Estimated by a model fitted to DFT

Crystal  Space group  System  Method  Result
YF3  Pnma  migration of interstitial S, orthorhombic, charge 0  ML-HSE06  migration energy 0.7 eV
Cu2O  Pn-3m  +1 state of the interstitial Bi atom, cuprite  surrogate HSE06  migration barrier 0.55 eV
SiC  P63mc  interstitial Mg atoms with charge 0, 4H  ML-predicted r2SCAN  kinetic barrier to long-range diffusion 1.99 eV
TiC  -  interstitial He atoms, rock-salt  ML-r2SCAN  long-range migration barrier 0.98 eV
Rh  Fm-3m  Rh-site S with an adjacent Rh vacancy, fcc  ML-estimated r2SCAN  migration energy 1.22 eV
GaAs  F-43m  W on the Ga site paired with a Ga vacancy with charge 0, zinc-blende  ML-predicted r2SCAN  rate-limiting migration barrier 2.26 eV
GaSb  -  Na_Ga bound to a nearest-neighbour Ga vacancy carrying total charge +1, zinc-blende  estimated HSE06  migration barrier 1.7 eV
bixbyite Sc2O3  -  Sn_i with charge +4  surrogate HSE06  energy barrier for diffusion (excluding formation) 2.15 eV
Pt  -  interstitial He atom, fcc  ML-r2SCAN  migration energy 0.56 eV
ZrO2  P42/nmc  -2 state of S atom at an interstitial site, tetragonal  surrogate r2SCAN  migration enthalpy 1.27 eV
Y2O3  Ia-3  Ti on the Y site paired with a Y vacancy in charge state -4, bixbyite  ML-predicted r2SCAN  migration energy 2.53 eV
zinc-blende GaP  -  interstitially diffusing Pd carrying total charge +1  ML-estimated r2SCAN  kinetic barrier to long-range diffusion 0.38 eV
Si  -  interstitial Be atoms carrying total charge 0, diamond-cubic  ML-estimated r2SCAN  hopping barrier for long-range diffusion 0.54 eV
W  -  N_W–V_W complex, bcc  ML-r2SCAN  kinetic barrier to long-range diffusion 1.91 eV
La2O3  P-3m1  Nb_La with a neighbouring V_La carrying total charge -1, hexagonal  ML-predicted r2SCAN  kinetic barrier to long-range diffusion 1.89 eV
MoS2  P63/mmc  interstitial Sr diffusion, bulk 2H, charge +2  estimated HSE06  rate-limiting migration barrier 1.47 eV